Estimated by a model fitted to DFT

Within ML-HSE06, the (W_Sr–Ta_Sr) defect complex in tetragonal STO (remark: shallow levels aren't counted) is found to have a charge-state transition level (6+/5+) referenced to the VBM of 1.99 eV.
The (N_i–Mn_i) defect complex in zinc-blende aluminum arsenide was studied in estimated HSE06 (remark: shallow levels aren't counted), where its charge-state transition level (+/0) referenced to the VBM equals 0.87 eV.
Within ML-predicted HSE06, the (Mn_i–N_O) defect complex in zircon-type ZrSiO4 (remark: shallow levels aren't counted) is found to have a charge-state transition level (2+/+) referenced to the VBM of 2.5 eV.
In on Zr's site next to Nb on Zr's site in monoclinic ZrO2 [P21/c] was studied in estimated HSE06 (remark: shallow levels aren't counted), where its charge-state transition level (+/0) referenced to the VBM equals 0.41 eV.
Within ML-HSE06, interstitial C next to interstitial K in zinc-blende SiGe [F-43m] (an ordered alloy) (remark: shallow levels aren't counted) is found to have a charge-state transition level (0/-) referenced to the VBM of 0.64 eV.
The (Na_Ga–Ge_Ga) defect complex in monoclinic gallium(III) oxide was studied in surrogate HSE06 (remark: shallow levels aren't counted), where its charge-state transition level (+/0) referenced to the VBM equals 0.81 eV.
Within ML-estimated HSE06, the (V_Si–C_O) defect complex in α-quartz silicon dioxide (remark: shallow levels aren't counted) is found to have a charge-state transition level (+/0) referenced to the VBM of 3.84 eV.
Within ML-estimated HSE06, the (Ga_O–Ca_Ce) defect complex in cubic cerium dioxide (remark: shallow levels aren't counted) is found to have a charge-state transition level (3+/+) referenced to the VBM of 2.02 eV.
Within ML-predicted HSE06, the (V_N–V_N) defect complex in beta-silicon nitride (remark: shallow levels aren't counted) is found to have a charge-state transition level (-/2-) referenced to the VBM of 3.48 eV.
The (Mg_Si–As_Si) defect complex in 4H-silicon carbide [P6_3mc, no. 186] was studied in ML-predicted HSE06 (remark: shallow levels aren't counted), where its charge-state transition level (+/0) referenced to the VBM equals 0.31 eV.
The (V_Zr–La_Zr) defect complex in HZO [Pc, no. 7] (ordered arrangement of the alloy atoms) was studied in ML-estimated HSE06 (remark: shallow levels aren't counted), where its charge-state transition level (0/-) referenced to the VBM equals 1.09 eV.
The (K_i–Te_O) defect complex in sapphire (aluminum oxide) was studied in ML-HSE06 (remark: shallow levels aren't counted), where its charge-state transition level (2+/+) referenced to the VBM equals 1.76 eV.
The (Be_i–C_O) defect complex in monoclinic hafnia was studied in ML-HSE06 (remark: shallow levels aren't counted), where its charge-state transition level (8+/6+) referenced to the VBM equals 1.58 eV.
The (K_La–K_La) defect complex in rhombohedral perovskite LAO was studied in surrogate HSE06 (remark: shallow levels aren't counted), where its charge-state transition level (2-/3-) referenced to the VBM equals 1.03 eV.
Within surrogate HSE06, the (O_N–B_Si) defect complex in disilicon dinitride oxide [Cmc2_1, no. 36] (remark: shallow levels aren't counted) is found to have a charge-state transition level (0/2-) referenced to the VBM of 6 eV.
The (Li_i–Ti_B) defect complex in hexagonal boron nitride was studied in ML-predicted HSE06 (remark: shallow levels aren't counted), where its charge-state transition level (2+/+) referenced to the VBM equals 1.58 eV.